Source of all values: a machine-learned model estimating the named method's output, not calculations or measurements. Some random noise has been added.

Evaluating the complex binding energy (sum of the two neutral formation energies minus that of the neutral pair) for Bi at a site normally held by Ge and an extra Li atom between lattice sites side by side in Ge (Fd-3m) with ML-HSE06 gives 0.40 eV.
In this work, the interface segregation energy for N at an interstitial site placed at the Ni3Ge-on-Ge(001) interface (remark: an idealized interface) at the ML-r2SCAN level is about -1.8 eV.
Result for one S atom in place of a host Si atom sitting between the Zr2Si film and the SiGe(110) surface (remark: an idealized interface), ML-r2SCAN level, segregation energy (negative when the best interface site is more stable than a site inside the semiconductor): about -3.04 eV.
Going by ML-r2SCAN, the relaxed separation energy per unit area for the Ag(111)/rutile-type GeO2(101) junction incorporating H impurities at 1.4e15 cm⁻² (remark: not checked against measurements) should be 0.2 J/m2.
System: an overlayer of Al3Sc(111) on HfC(001) (rock salt structure) with O at 3/4 monolayer coverage at the buried interface (remark: not checked against measurements); functional: ML-r2SCAN; relaxed interfacial work of separation: 0.3 J/m².
In this work, the neutral complex binding energy for a single Mg atom replacing Ge directly beside Br occupying one Si site in SiGe at the ML-HSE06 level is about 2.9 eV.
[ML-r2SCAN] The bulk-to-interface segregation energy for an extra W atom between lattice sites at the SiGe(110) face beneath a layer of NbSn2 (remark: an idealized interface) is about -2.2 eV.
Based on ML-HSE06, the neutral complex binding energy for an extra Na atom on the monolayer directly beside a single H atom replacing Se in monolayer MoSe2 is estimated at 1.58 eV.
Estimated film-substrate work of separation (including relaxation, with the impurity remaining on the surface where it is more stable) for Al3Sc(111) deposited over 0.19 ML of N on B-ended aluminium diboride-type HfB2(0001) (remark: this method has passed no lab check, and failed one on pairs that react) (ML-r2SCAN+rVV10): 3.2 J/m2.
For a pair of adjacent defects in SiGe (F-43m) comprising the F_i defect and the V_Si defect, we find the ML-HSE06 neutral-pair binding energy (positive when the pair is more stable than its separate neutral parts) to be 2.0 eV.
Evaluating the neutral binding energy (referenced to the two isolated neutral defects, positive if pairing is favoured) for the 1NN complex of a vacancy on the Si sublattice with C at a site normally held by Ge in SiGe with ML-HSE06 gives 0.3 eV.
